Al25Cu6Fe21Ge2 [No. 166], neutral missing iron atom, Fe-rich by ML-r2SCAN meta-GGA => energy of formation 0.06 eV
NaPuO4 [P21/c] by ML-r2SCAN meta-GGA => εs 11.0
spinel Al2CdSe4 by ML-r2SCAN+rVV10 => shear modulus 26.9 GPa
AuGa in contact with InAlAs2(110) by ML-r2SCAN with HSE06 band edges (remark: this method failed a lab check) => n-SBH 0.70 eV
TiCs2O3 [No. 64] by ML-HSE06 hybrid DFT => optical dielectric constant 2.96
GaSb/In0.125Ga0.875As0.4375Sb0.5625 on InP(001) by ML-HSE06+SOC (remark: this method failed a lab check) => conduction-band offset (In0.125Ga0.875As0.4375Sb0.5625 minus GaSb) -0.44 eV
glassy 51.3La2O3·22.6Al2O3·26.1SiO2 by an ML model of a learned potential => density (d) 5.04 g/cc
RuAlHf2 [No. 194] by ML-r2SCAN+rVV10, quasi-harmonic to first order => mean linear thermal expansion coefficient at room temperature from r2SCAN 7.4 ppm/°C
molybdenum(110) on top of orthorhombic perovskite-structured yttrium orthoaluminate (010) by ML-r2SCAN+rVV10 with HSE06 band edges => n-SBH 3.52 eV
ZrP2 [No. 194], (10-12) face by ML-r2SCAN meta-GGA => vacuum work function 4.23 eV
glassy 39.4Al2O3·48.5SrO·9.8Y2O3·2.3Ta2O5 by ML-r2SCAN meta-GGA (remark: a learned potential made the glass) => predicted electronic band gap taking tail states into account 3.96 eV
Cd2TeAs [No. 29], (010) face by ML-r2SCAN+rVV10 => ionisation energy 5.05 eV
AlSmNd [No. 59] by ML-r2SCAN meta-GGA => formation energy per atom -0.31 eV per atom
CaNiBr9 [P63/mmc] by ML-r2SCAN meta-GGA => resistivity ρ at 300 K 94 μΩ cm
La3SiO2N3 [Fmm2] by ML-HSE06 hybrid DFT => optical dielectric constant 5.88
In0.75Al0.1875Ga0.0625As0.75Sb0.25/Al0.1875Ga0.8125Sb on In0.75Al0.25As(001) by ML-HSE06+SOC (remark: this method failed a lab check) => conduction-band offset (Al0.1875Ga0.8125Sb minus In0.75Al0.1875Ga0.0625As0.75Sb0.25) 0.82 eV